ML-r²SCAN+rVV10 predicts that a (010) slab of Cd3Se4Zn (P21/m) has an E_surf of 0.43 J/m^2.

ML-r²SCAN+rVV10 gives the (001) surface of Cs2US3 (C2/m) an E_surf of 0.38 J/m^2.